Approximate values from a learned model for real and hypothetical materials (not simulated directly).

We ran ML-r2SCAN+rVV10 on AlInN2 (100) (Pmc2_1) [wurtzite (11-20)]/Ba3As2O8 (0001) (R-3m) (remark: this method failed a lab check) and found that its ideal work of separation is 0.9 J m⁻².
When the InAs/Al0.25Ga0.75As0.75Sb0.25 heterojunction, coherently strained to (001)-oriented InP is calculated with ML-HSE06 + SOC (remark: this method failed a lab check), the electron barrier from the first layer into the second layer is 0.7 eV.
We ran ML-r2SCAN+rVV10 with HSE06 band edges on Pt3Sn(111) on LaScO3(100) (orthorhombic perovskite structure) and found that its n-type SBH is 3.0 eV.
When Cs2KNa2LaS12 [No. 125] is calculated with ML-r2SCAN+rVV10, the m_h is 1.8 mₑ.
When Hf(H2AsO4)(AsO4)·2H2O [P21] is calculated with ML-r2SCAN+rVV10, the conduction-band effective mass is 0.8 mₑ.
We ran ML-DFT-r2SCAN on Ga in Ti at 600 K and found that its Gibbs free energy of grain boundary segregation is -0.2 eV.
We ran ML-DFT-r2SCAN on Ba9Mg6Ta10Si10N40 [No. 1] and found that its ε_∞ (r2SCAN) is 5.2.
We ran ML-BEEF-vdW, on RPBE's structures on the (100) surface of Er-Lu-Pd-Pt compound Er3Lu6Pd2Pt [No. 31] and found that its energy of adsorption E_ad of oxygen at the BEEF-vdW level is -3.7 eV.
When the GaSb/In0.625Al0.375As0.8125Sb0.1875 heterojunction, coherently strained to (001)-oriented InAs is calculated with ML-HSE06 + SOC (remark: this method failed a lab check), the hole barrier from the first layer into the second layer is 0.6 eV.
We ran ML-DFT-r2SCAN on Ta4Ti7N10 (tantalum titanium nitride) [No. 8] and found that its direction-averaged coefficient of linear thermal expansion (CLTE) at 300 K is 7 ×10⁻⁶ K⁻¹.
We ran ML-r2SCAN+rVV10 on AmIF [No. 129] and found that its conduction-band effective mass is 0.6 mₑ.
We ran an ML model of a learned potential on amorphous Si58Ta28Al14 oxide and found that its specific mass is 3.6 g cm⁻³.
We ran ML-DFT-r2SCAN on MgNbF6 (magnesium niobium fluoride) [No. 12] and found that its E_form is -3.5 eV per atom.
When a-Nb0.6Hf0.4O2.3 on top of InGaAs2 is calculated with ML-r2SCAN with hybrid band edges (remark: a learned potential made the glass; this method failed a lab check), the ΔE_c (insulator minus the semiconductor) is 1.8 eV.
When Pd16Se21S3O8 [Imma] is calculated with ML-r2SCAN+rVV10, the E_form is -0.4 eV per atom.
When VCr4Te5Se2 [C2/m] is calculated with ML-rev-vdW-DF2, the estimated E_g is 0.0 eV.
We ran ML-DFT-r2SCAN on BaNdSiN3 [Cmce] and found that its ε_∞ (r2SCAN) is 6.2.
When the CaGeO3/LaScO3 heterojunction, coherently strained to (001)-oriented PbSnO3 is calculated with an ML model of a dielectric-dependent hybrid + SOC (remark: this method failed a lab check), the hole barrier from the first layer into the second layer is 0.0 eV.
When the (001) surface of VFe6Au [P4/mmm] is calculated with ML-DFT-r2SCAN, the surface formation energy is 2.0 J m⁻².
When non-crystalline germanium-arsenic-tellurium (15 at.% Ge, 11 at.% As and 74 at.% Te) is calculated with an ML model of a learned potential, the specific mass is 5.4 g cm⁻³.
We ran ML-DFT-r2SCAN on Nb2CuAsO8 [No. 149] and found that its static ε_r is 40.
When BaCu2F11 (barium copper fluoride) [No. 8] is calculated with ML-DFT-r2SCAN, the conduction-band effective mass is 6 mₑ.
We ran ML-r2SCAN+rVV10 with HSE06 band edges on Si (110) (Fd-3m) on a SrHfO3 (001) (Pnma) substrate and found that its hole barrier from the film into the substrate is 4.1 eV.
When amorphous Ni46La32Hf22 oxynitride with 42% N is calculated with ML-r2SCAN with HSE06's shift (remark: a learned potential made the glass; this method failed a lab check), the estimated Tauc gap energy E_T is 3.0 eV.
We ran ML-DFT-r2SCAN on Mn5ZnSnN5 (manganese zinc tin nitride) [No. 115] and found that its shear elastic modulus is 50 GPa.
When a bromine substitutional on selenium in Sb4Se3S3 [No. 26] (defect formation energy minimized over growth conditions) is calculated with ML-r2SCAN+rVV10 with HSE06 band edges (remark: further charges may be stable), the defect formation energy at mid-gap is 0.1 eV.
When the (101) surface of Pa-Au-Zn compound Pa2AuZn3 [No. 69] is calculated with an ML model of the study of adsorption in HSE06+D4 (starting from r2SCAN's structures), the hydrogen adsorption energy E_ads at the HSE06-D4 level is -0.8 eV.
We ran ML-DFT-r2SCAN on non-crystalline Co3B2 (remark: a learned potential made the glass) and found that its gravimetric density is 7.7 g cm⁻³.
We ran ML-r2SCAN+U on CaMgNi(PO4)2 [No. 2] (T/K = 300) and found that its lattice thermal conductivity κ_pure of isotopically pure material is 3.2 W/m·K.
We ran ML-r2SCAN with HSE06 band edges on the ScAs–Ge (110) interface (remark: this method failed a lab check) and found that its n-type SBH is 0.5 eV.
When non-crystalline Nb/Hf-doped TiO2 (11 cation % Nb and 11 cation % Hf) is calculated with ML-DFT-r2SCAN (remark: a learned potential made the glass), the static k value is 29.
When the 1L arsenene/Pt (111) interface is calculated with ML-r2SCAN+rVV10 with HSE06 band edges (remark: this method failed a lab check), the n-type SBH is 0.9 eV.